compound & symmetry & theory & result \\
\hline
PdVGe & P6$_3$/mmc, No. 194 & ML-r2SCAN & intraband plasma energy at the r2SCAN level 2.28 eV \\
YSi$_2$Sb & P4/mmm, No. 123 & ML-r²SCAN+rVV10 & plasma frequency 7.01 eV \\
IrCa$_3$Ge$_3$ & Cmcm, No. 63 & ML-r2SCAN & plasma frequency 2.79 eV \\
Ba$_2$Rh$_4$ScY & P4/mmm, No. 123 & ML-r2SCAN & plasma frequency 3.98 eV \\
TbZnSb & P-62m & ML-r2SCAN & plasma frequency 1.53 eV \\
Ru$_8$Ni$_7$Fe & Pmm2, No. 25 & ML-r2SCAN & plasma frequency 3.33 eV \\
Cu$_2$PtPd$_2$Ti$_2$ & C2/m, No. 12 & ML-r2SCAN & plasma frequency 3.30 eV \\
SnPdSrGe$_2$ & I$\bar{4}$m2, No. 119 & ML-r2SCAN & plasma frequency 3.95 eV \\
TmNi10Si2 & P4/nmm & ML-r2SCAN & plasma frequency 2.70 eV \\
Y2RhNi3Ga4 & P-4m2 & ML-r2SCAN & plasma frequency 4.38 eV \\
Ga$_3$YAg$_2$ & I$\bar{4}$2m, No. 121 & ML-r2SCAN & plasma frequency 3.70 eV \\
Sr$_8$Li$_{15}$Sb$_{12}$Pd$_5$ & Ibam, No. 72 & ML-r2SCAN & plasma frequency 1.94 eV \\
Ag$_2$PO$_5$ & Cm, No. 8 & ML-r²SCAN+rVV10 & plasma frequency 1.12 eV \\
Bi$_4$SnInAl$_2$ & Pnn2, No. 34 & ML-r²SCAN+rVV10 & plasma frequency 3.60 eV \\
Ca3Sc7Pt4 & C2/m & ML-r2SCAN & plasma frequency 1.85 eV \\
Pt$_4$Al$_4$V & I4/mmm, No. 139 & ML-r2SCAN & plasma frequency 3.88 eV \\
Ga$_6$V$_2$Ti$_3$ & Pmmn, No. 59 & ML-r2SCAN & plasma frequency 2.28 eV \\
Ni$_5$Zr$_4$Sn & P4/m, No. 83 & ML-r2SCAN & plasma frequency 2.91 eV \\
Ni$_7$Ir$_{12}$Zr$_2$ & P$\bar{6}$, No. 174 & ML-r2SCAN & plasma frequency 2.51 eV \\
Pd$_5$YCaP$_2$ & P4/mmm, No. 123 & ML-r2SCAN & plasma frequency 3.40 eV \\
CuTiY$_2$As$_2$O$_2$ & P4/mmm, No. 123 & ML-r2SCAN & plasma frequency 2.51 eV \\
Sn$_2$Cu$_4$Ca & I4/mcm, No. 140 & ML-r2SCAN & plasma frequency 4.62 eV \\
Ru2WO7 & Cmmm & ML-r²SCAN+rVV10 & plasma frequency 2.17 eV \\
BaMn & Pbcm & ML-r2SCAN & plasma frequency 1.37 eV \\
Tl$_2$Nb$_2$O$_5$Bi$_2$ & I4/mmm, No. 139 & ML-r2SCAN & plasma frequency 3.74 eV \\
AuAg$_3$CuZn & P4mm, No. 99 & ML-r2SCAN & plasma frequency 8.07 eV \\
Co$_4$ZrHfSi$_2$ & P$\bar{6}$m2, No. 187 & ML-r2SCAN & plasma frequency 2.82 eV \\
Zn$_4$Ni$_4$Sr$_3$ & I$\bar{4}$3m, No. 217 & ML-r2SCAN & plasma frequency 2.85 eV \\
Nb2SeO & P63/mmc & ML-r2SCAN & plasma frequency 3.77 eV \\
Ag$_2$Pt$_3$La & P6/mmm, No. 191 & ML-r2SCAN & plasma frequency 4.23 eV \\
Ga$_2$AuRhAg & P4/nmm, No. 129 & ML-r2SCAN & plasma frequency 5.63 eV \\
KPa$_2$Te$_{15}$Pb$_4$ & I4/m, No. 87 & ML-r²SCAN, from the Fermi surface & average plasma frequency ω$_p$ 2.34 eV \\